Surrogate-model predictions for materials that may not exist:

At the ML-r2SCAN+rVV10 with HSE06 band edges level, a sulfur antisite on the cadmium site (SCd) in ordered CdSe$_{0.2}$S$_{0.8}$ [I$\bar{4}$m2, #119] (at the chemical potential limit most favorable to the defect) (remark: further charges may be stable) shows a defect formation energy at mid-gap of 2.21 eV.

At the ML model of the study of a defect (r2SCAN, against HSE06's band edges, with one trapped carrier's self-interaction removed) level, the hydrogen interstitial ($\mathrm{H_{i}}$) in BSb [R3m, #160] (remark: further charges may be stable) shows an E$_{f}$(defect) at E$_{F}$ = (E$_{V}$ + E$_{C}$)/2 for the most favorable chemical potentials of 2.15 eV.

According to an ML model of the study of a defect (r2SCAN+rVV10, against HSE06's band edges), the hydrogen interstitial ($\mathrm{H_{i}}$) in SnCuNaTe$_{2}$ [Pnma, #62] (remark: further charges may be stable) has an E$_{f}$(defect) at E$_{F}$ = (E$_{V}$ + E$_{C}$)/2 for the most favorable chemical potentials of 1.47 eV.

At the ML-r2SCAN with HSE06 band edges level, Li on Mg's site in Mg6TiO8 [Fm-3m] (in the growth that favours it most) (remark: further charges may be stable) shows a defect formation energy at mid-gap of 0.08 eV.

According to an ML model of the study of a defect (r2SCAN+rVV10, against HSE06's band edges, with one trapped carrier's self-interaction removed), aluminum substituting for zinc (AlZn) in ZnPS [P3$_{1}$21, #152] (remark: further charges may be stable) has an E$_{f}$(defect) at E$_{F}$ = (E$_{V}$ + E$_{C}$)/2 for the most favorable chemical potentials of 0.80 eV.

At the ML-r2SCAN+rVV10 with HSE06 band edges level, Y on Ba's site in BaPdS2 [Cmcm] (in the growth that favours it most) (remark: further charges may be stable) shows a defect formation energy at mid-gap of 0.99 eV.

According to an ML model of the study of a defect (r2SCAN, against HSE06's band edges), the phosphorus interstitial ($\mathrm{P_{i}}$) in CdSe [F$\bar{4}$3m, #216] (remark: further charges may be stable) has an E$_{f}$(defect) at E$_{F}$ = (E$_{V}$ + E$_{C}$)/2 for the most favorable chemical potentials of 2.53 eV.

At the ML-r2SCAN with HSE06 band edges level, rhodium substituting for yttrium (RhY) in AlY$_{3}$O$_{6}$ [Cmc2$_{1}$, #36] (at the chemical potential limit most favorable to the defect) (remark: further charges may be stable) shows a defect formation energy at mid-gap of 1.65 eV.

According to an ML model of the study of a defect (r2SCAN, against HSE06's band edges), interstitial Na in Sb3LuO6 [R-3] (remark: further charges may be stable) has an E$_{f}$(defect) at E$_{F}$ = (E$_{V}$ + E$_{C}$)/2 for the most favorable chemical potentials of 1.23 eV.

According to an ML model of the study of a defect (r2SCAN, against HSE06's band edges, with one trapped carrier's self-interaction removed), aluminum substituting for titanium (AlTi) in Ti$_{5}$Gd$_{4}$RaO$_{17}$ [P$\bar{1}$, #2] (remark: further charges may be stable) has an E$_{f}$(defect) at E$_{F}$ = (E$_{V}$ + E$_{C}$)/2 for the most favorable chemical potentials of 0.22 eV.

According to an ML model of the study of a defect (r2SCAN, against HSE06's band edges), aluminum substituting for titanium (AlTi) in TiO$_{2}$ [Pbca, #61] (remark: further charges may be stable) has an E$_{f}$(defect) at E$_{F}$ = (E$_{V}$ + E$_{C}$)/2 for the most favorable chemical potentials of 0.52 eV.

According to ML-r2SCAN with HSE06 band edges, silicon substituting for phosphorus (SiP) in ZnLaPO [P4/nmm, #129] (at the chemical potential limit most favorable to the defect) (remark: further charges may be stable) has a defect formation energy at mid-gap of 1.47 eV.